Estimated by a model fitted to DFT

surrogate r²SCAN+rVV10 predicts that Pnma CoB(001) on Im-3m Ta(100) has a work of separation of 4.73 J/m². surrogate r²SCAN+rVV10 predicts that a ScAlO₃(100) [Pnma]/Ba₃W₂O₉(011̄2) [R3̄c] junction has a work of separation of 0.93 J/m². surrogate r²SCAN+rVV10 predicts that a LaNi₂(110) [Fd3̄m]/ZrO₂(100) [P4₂/nmc] junction (remark: this method failed a lab check: work of separation) has a work of separation of 1.95 J/m². surrogate r²SCAN+rVV10 gives a CdP₂(100) [Pna2₁]/CaCl₂(110) [Pnnm] junction a work of separation of 0.28 J/m². surrogate r²SCAN+rVV10 predicts that a PbS(110) [Fm3̄m]/AgInSe₂(110) [I4̄2d] junction has a work of separation of 0.8 J/m². surrogate r²SCAN+rVV10 gives a LaPb₃(110) [Pm3̄m]/CoAl(110) [Pm3̄m] junction a work of separation of 2.02 J/m². surrogate r²SCAN+rVV10 gives a Th(111) [Fm3̄m]/ZrNi₃(0001) [P6₃/mmc] junction a work of separation of 3.33 J/m². surrogate r²SCAN+rVV10 gives P-3m1 SnSe2(0001) on R-3m Ba2NF(01-12) a work of separation of 0.79 J/m². surrogate r²SCAN+rVV10 gives a Sm(0001) [P6₃/mmc]/MnPd(110) [P4/mmm] junction a work of separation of 2.73 J/m². surrogate r²SCAN+rVV10 predicts that a Ti₂C(100) [Fd3̄m]/LaMg₃(100) [Fm3̄m] junction has a work of separation of 1.83 J/m². surrogate r²SCAN+rVV10 predicts that a ZrMo₂(100) [Fd3̄m]/Zr₅Si₃(101̄0) [P6₃/mcm] junction has a work of separation of 4.07 J/m². surrogate r²SCAN+rVV10 gives a PtIn₂(111) [Fm3̄m]/Co(111) [Fm3̄m] junction a work of separation of 2.08 J/m². surrogate r²SCAN+rVV10 gives a Cu₂SnTe₃(010) [Imm2]/CaSe(100) [Fm3̄m] junction (remark: this method failed a lab check: work of separation) a work of separation of 0.4 J/m². surrogate r²SCAN+rVV10 gives F-43m GaP(100) on Pna21 BiInO3(100) a work of separation of 1.03 J/m². surrogate r²SCAN+rVV10 gives a BaPd(010) [Cmcm]/Tm(0001) [P6₃/mmc] junction a work of separation of 1.43 J/m². surrogate r²SCAN+rVV10 gives P21/m V2O5(001) on Pnma SrY2O4(100) a work of separation of 0.83 J/m². surrogate r²SCAN+rVV10 gives an YSb(100) [Fm3̄m]/AgGaSe₂(101) [I4̄2d] junction (remark: this method failed a lab check: work of separation) a work of separation of 0.62 J/m². surrogate r²SCAN+rVV10 predicts that Nb(110) on Ni2B(112) (CuAl2 structure) (remark: this method has passed no lab check, and failed one on pairs that react) has a work of separation of 4.66 J/m². surrogate r²SCAN+rVV10 predicts that a ZrSiS(001) [P4/nmm]/Cs₂S₃(010) [Cmc2₁] junction (remark: this method failed a lab check: work of separation) has a work of separation of 0.31 J/m². surrogate r²SCAN+rVV10 predicts that a Cu(100) [Fm3̄m]/TlAgTe(100) [Pnma] junction (remark: this method failed a lab check: work of separation) has a work of separation of 1.35 J/m². surrogate r²SCAN+rVV10 predicts that a PtSn(101̄0) [P6₃/mmc]/Bi₂MgO₆(110) [P4₂/mnm] junction (remark: this method failed a lab check: work of separation) has a work of separation of 2.56 J/m². surrogate r²SCAN+rVV10 predicts that a Bi₂Ru₂O₇(111) [Fd3̄m]/HfS₂(0001) [P3̄m1] junction (remark: this method failed a lab check: work of separation) has a work of separation of 0.77 J/m². surrogate r²SCAN+rVV10 gives an YbPd(111) [Pm3̄m]/Al₂O₃(0001) [R3̄c] junction (remark: this method failed a lab check: work of separation) a work of separation of 2.54 J/m². surrogate r²SCAN+rVV10 predicts that a NiSi₃P₄(100) [I4̄2m]/Cu₂WS₄(001) [I4̄2m] junction has a work of separation of 0.21 J/m².